# Learned estimates of DFT results for real and hypothetical materials (not simulated directly)

ML-HSE predicts that Te on Sb's site in MgSb2O4 in P42/mbc (remark: further charges may be stable) has a transition level above valence band (0/-1) of 2.84 eV.